These calculated values have been blurred a little, so none is exact.

[approximate HSE06 + spin-orbit coupling] The shift of the electron barrier for the Al-on-Ge defect in atomic layer 5 (site 3, next to 1 Ge and 3 Si atoms) of the Si₀.₅Ge₀.₅/amorphous Ti₀.₅₀(Si,Ge)0.50 junction, sample 13 is 0.72 eV.
Approximate r2SCAN (VASP, relaxed, force limit: 0.01, spin orbit: False) shift of the electron barrier for a substitutional indium dopant at the a-Ti₀.₅₀(Si,Ge)0.50-on-Si₀.₅Ge₀.₅ contact (wide sample 1, atomic layer 3, Si site 1, neighbouring atoms: 2 Ge and 2 Si): 0.2 eV.
Property: shift of the electron barrier; system: the B-for-Si substitution at plane 5, site 2 (4-fold coordinated by Si) in a-Ti₀.₅₀Si₀.₅₀-on-Si contact sample 10; approximate HSE06 + spin-orbit coupling value: about 1.3 eV.
The approximate r2SCAN (VASP, relaxed) shift of the electron barrier for the As-for-Si substitution at plane 4, site 1 (4-fold coordinated by Si) in a-Ti₀.₅₀Si₀.₅₀-on-Si contact sample 11 is about -0.26 eV.
System: antimony replacing silicon at site 1 (surrounded by 1 Ge and 3 Si) in atomic layer 5 of sample 4 of an amorphous Ti₀.₅₀(Si,Ge)0.50 contact on Si₀.₅Ge₀.₅; functional: approximate r2SCAN (VASP, relaxed); shift of the electron barrier: -0.59 eV.
Our approximate r2SCAN (VASP, relaxed) estimate of the shift of the electron barrier for S for Si in plane 1 (site 1, with 4 Si as neighbours) at a contact of amorphous Ti0.33Si0.67 on Si, sample 3 is about -0.40 eV.
The value we adopt for the approximate r2SCAN (VASP, relaxed) shift of the electron barrier of the Se-for-Si substitution at plane 2, site 1 (4-fold coordinated by Si) in a-Ti₀.₃₃Si₀.₆₇-on-Si contact sample 2 is -0.6 eV.
The approximate r2SCAN (VASP, relaxed, force limit: 0.01) value of the shift of the electron barrier for the a-Ti₀.₅₀Si₀.₅₀/Si contact with Si-site Se in the film (wide sample #6, site #14, neighbors 5 × Ti, 2 × Si) is about 0.04 eV.
In this work, the shift of the electron barrier for the Sb-for-Si substitution at plane 5, site 1 (4-fold coordinated by Si) in a-Mo₀.₃₃Si₀.₆₇-on-Si contact sample 3 at the approximate r2SCAN (VASP, relaxed, force limit: 0.01, spin orbit: False) level is -1.26 eV.
With the approximate HSE06 + spin-orbit coupling (Ansatz) functional, the shift of the electron barrier for the As_Ge defect with 5 Ti, 1 Ge and 3 Si neighbours in amorphous Ti₀.₅₀(Si,Ge)0.50 at its contact with the Si₀.₅Ge₀.₅ substrate (site 17, wide sample 3) works out to about -0.02 eV.
The approximate HSE06 (VASP, unrelaxed) shift of the electron barrier for B for Si in plane 5 (site 2, with 4 Si as neighbours) at a contact of amorphous Ti0.50Si0.50 on Si, sample 5 is about 1.09 eV.
The approximate r2SCAN (VASP, relaxed) shift of the electron barrier for substitutional Se on Ge site 11 (4 Ti neighbors) in the amorphous Ti₀.₅₀(Si,Ge)0.50 contact layer on Si₀.₅Ge₀.₅ (wide sample 9) is 0.1 eV.
The short answer is that the approximate r2SCAN (VASP, relaxed) shift of the electron barrier for S_Si in the film at the a-Ti₀.₅₀(Si,Ge)0.50/Si₀.₅Ge₀.₅ interface (sample 24, site 2, neighbors: 4 Ti, 1 Ge, 3 Si) is about -0.08 eV.
For gallium replacing silicon at site 2 (surrounded by 2 Ge and 2 Si) in atomic layer 2 of sample 1 of an amorphous Ni₀.₅₀(Si,Ge)0.50 contact on Si₀.₅Ge₀.₅, approximate HSE06 (VASP, unrelaxed, k points: 2) gives the shift of the electron barrier as about 0.4 eV.
The approximate r2SCAN (VASP, unrelaxed) functional places the shift of the electron barrier for the a-Ti₀.₅₀Si₀.₅₀/Si contact with Si-site Se in the film (wide sample #3, site #6, neighbors 7 × Ti, 2 × Si) at about 0.03 eV.
